Output of a DFT surrogate for possibly hypothetical materials (not simulated directly)

Crystal  Theory  Remark  n-type Schottky barrier height [eV]
YZn12 on Si(110), with segregated Zr  ML-r2SCAN with HSE06 band edges  this method failed a lab check  0.4
GaP(100) covered by Rh$_{2}$P  ML-r2SCAN with HSE06 band edges  this method failed a lab check  1.2
CdS(0001) covered by MgRh  ML-r2SCAN with HSE06 band edges  this method failed a lab check  0.0
InAlAs$_{2}$(001) covered by ZrBi  ML-r2SCAN with HSE06 band edges  this method failed a lab check  0.4
O-terminated diamond(111) covered by MgGa$_{2}$  ML-r2SCAN with HSE06 band edges  this method failed a lab check  4.3
SiGe(100) covered by ScAs  ML-r2SCAN with HSE06 band edges  this method failed a lab check  0.4
Nb5Si3 on 4H-SiC(000-1)  ML-r2SCAN with HSE06 band edges  this method failed a lab check  1.5
ScNi2Ga on AlSb(110)  ML-r2SCAN with HSE06 band edges  this method failed a lab check  0.7